Machine-learning estimates, not calculations

We ran surrogate r²SCAN+rVV10 on Pm-3m TmAu(100) on P4/nmm ZrS(001) and found that its work of separation (WoS) is 1.96 J/m2.
We ran surrogate r²SCAN+rVV10 on F-43m ZnTe(110) on P63mc ZnO(10-10) and found that its work of separation (WoS) is 0.54 J/m2.